Estimated by a model fitted to DFT

Pd3Sn(110)/TaN(11-20) (P-6m2) stack
functional: ML-estimated r²SCAN+rVV10
work of separation: 3.68 J/m²

SrCN2(01-12)/AlInN2(100) [wurtzite (11-20)] stack
functional: ML-estimated r²SCAN+rVV10
work of separation: 1.08 J/m²

WB2(10-12)/In(101) stack
functional: ML-estimated r²SCAN+rVV10
work of separation: 2.17 J/m²

Ti2GaN(0001)/hexagonal YSi2(11-20) stack
functional: ML-estimated r²SCAN+rVV10
work of separation: 3.22 J/m²

PtIn2(111)/BaSiO3(001) stack
functional: ML-estimated r²SCAN+rVV10
remark: this method failed a lab check: work of separation
work of separation: 0.58 J/m²

YPd3(110)/Bi(0001) stack
functional: ML-estimated r²SCAN+rVV10
work of separation: 1.82 J/m²

Rh(111) on BeAl2O4(101) (olivine structure)
functional: ML-estimated r²SCAN+rVV10
remark: this method failed a lab check: a work of adhesion's change between two substrates
work of separation: 1.44 J/m²

IrO2(110)/YGe3(010) stack
functional: ML-estimated r²SCAN+rVV10
work of separation: 3.79 J/m²

RhTe(10-10)/NbSi2(10-10) stack
functional: ML-estimated r²SCAN+rVV10
work of separation: 2.11 J/m²

ScB2(0001)/ZrB12(111) stack
functional: ML-estimated r²SCAN+rVV10
work of separation: 7.61 J/m²

TaTe4(100)/IrF3(10-11) stack
functional: ML-estimated r²SCAN+rVV10
remark: this method failed a lab check: work of separation
work of separation: 1.16 J/m²

Pd(111) on Si2N2O(010)
functional: ML-estimated r²SCAN+rVV10
remark: this method failed its lab check
work of separation: 2.13 J/m²

Nb3Sn(100)/ThSe(100) stack
functional: ML-estimated r²SCAN+rVV10
work of separation: 2.06 J/m²

GaF3(10-14)/cubic C(110) stack
functional: ML-estimated r²SCAN+rVV10
work of separation: 1.64 J/m²

Ni(001) on Sn-terminated Ti2SnC(0001)
functional: ML-estimated r²SCAN+rVV10
remark: this method has passed no lab check, and failed one on pairs that react
work of separation: 3.62 J/m²

F-43m SiGe(110) on P4/nmm CaHI(001)
functional: ML-estimated r²SCAN+rVV10
work of separation: 0.19 J/m²

Nb2Se9(001)/cubic CdS(100) stack
functional: ML-estimated r²SCAN+rVV10
work of separation: 0.26 J/m²

Xe(110)/CuAlTe2(001) stack
functional: ML-estimated r²SCAN+rVV10
work of separation: 0.17 J/m²

Ti6O(0001)/CoSi(100) stack
functional: ML-estimated r²SCAN+rVV10
work of separation: 4.5 J/m²

YAg(110)/Rh2S3(010) stack
functional: ML-estimated r²SCAN+rVV10
remark: this method failed a lab check: work of separation
work of separation: 3.24 J/m²

Bi2Se3(0001)/BaWO4(101) stack
functional: ML-estimated r²SCAN+rVV10
work of separation: 0.26 J/m²

SrSb2O6(11-20)/Al4CO4(110) stack
functional: ML-estimated r²SCAN+rVV10
work of separation: 2.28 J/m²

Hf(0001)/Pt2Si3(0001) stack
functional: ML-estimated r²SCAN+rVV10
work of separation: 3.89 J/m²

TmAu(100)/CaCl2(010) stack
functional: ML-estimated r²SCAN+rVV10
remark: this method failed a lab check: work of separation
work of separation: 0.69 J/m²